# ML estimates for materials that may not exist (not first-principles results)

## silver tin arsenide AgSn3As [C2/m, no. 12]
ML-r²SCAN+rVV10 results
interband contribution to ε2 at 2 eV: 22

## BaC6H [P-3m1, no. 164]
ML-r²SCAN results
interband contribution to ε2 at 1 eV: 4.0

## intermetallic BaIrAl3 [Imma, no. 74]
ML-r²SCAN results
average volume per atom: 22 Å³/atom

## YHf3Si7Ru3Rh4 [R-3m, no. 166]
ML-r²SCAN results
visible light transmittance of a 10 nm film: 24 %